Neural-network predictions for possibly hypothetical materials.

When a Ca dopant on a Ge site (CaGe) in Be₂SnGeAs₄ [I-4, no. 82] is calculated with ML-HSE06 (remark: further charges may be stable), the (−/0) CTL above the VBM is 0.09 eV.

When Ca₃Cu₇B₂ [R-3m, no. 166] is calculated with ML-r2SCAN, the electrical resistivity at 300 K is 24.1 μΩ·cm.

We ran ML-r2SCAN on the neutral As vacancy (VAs) in CdAl₂SiAs₄ [I-4, no. 82] (under arsenic-rich conditions) and found that its formation energy is 3.37 eV.

We ran ML-r2SCAN+rVV10 on Fm-3m NaF(100) on Im-3m Na(100) (remark: this method failed a lab check) and found that its ideal work of separation is 0.26 J m⁻².

We ran ML-r2SCAN on a crystalline Ru₃Ti gate on a-ZrO₂ (remark: a learned potential made the glass) and found that its unrelaxed work of separation is 3.15 J m⁻².

We ran ML-r2SCAN+rVV10 on the cubic Sc₄C₃ (100)/cubic MgAl₂O₄ (100) interface (remark: this method failed a lab check) and found that its ideal work of separation is 2.87 J m⁻².

When Sr₆Bi₂SbP [P2₁/c, no. 14] is calculated with ML-r2SCAN+rVV10, the predicted electronic band gap is 0.95 eV.

We ran ML-r2SCAN on GdAlGeO5 [Pbam] (remark: without LO-TO splitting) and found that its top zone-centre optical mode is 842 cm-1.

When RbSb3Se5 [P21/c] (at 300 K) is calculated with ML-r2SCAN+rVV10, the lattice contribution to thermal conductivity in the isotopically pure limit is 0.50 W/(m·K).

We ran ML-r2SCAN on the (0001) face of Mn₉In [P-3m1, no. 164] and found that its work function is 4.24 eV.

We ran ML-r2SCAN+rVV10 on non-crystalline Ge₉₅H₅ (ρ = 2.639 g/cm³) (remark: a learned potential made the glass) and found that its elastic modulus is 110 GPa.

We ran ML-r2SCAN+rVV10 with HSE06 band edges on the orthorhombic IrGe (011)/orthorhombic Ag₃PSe₄ (010) interface (remark: this method failed a lab check) and found that its φBn is 0.67 eV.

When LiGaO₂ (010) (β-NaFeO2 structure) with an In (101) overlayer is calculated with ML-r2SCAN+rVV10 with HSE06 band edges, the φBn is 1.40 eV.

When the (201) face of La₆YGa₂ [C2/m, no. 12] is calculated with ML-r2SCAN, the work function is 2.91 eV.

We ran ML-r2SCAN+rVV10 with HSE06 band edges on a Zn dopant on a Bi site (ZnBi) in Sr₃BiN [Pm-3m, no. 221] (at the chemical potential limit most favorable to the defect) (remark: further charges may be stable) and found that its defect formation energy with EF halfway between the VBM and CBM is 1.60 eV.

When the Ba₀.₅Ca₀.₅ZrO₃–Ba₀.₅Sr₀.₅Zr₀.₇₅Sn₀.₂₅O₃ heterointerface (substrate: Ba₀.₅Ca₀.₅ZrO₃(001)) is calculated with an ML model of a dielectric-dependent hybrid+SOC (remark: this method failed a lab check), the ΔEv (first layer relative to the second layer) is 0.06 eV.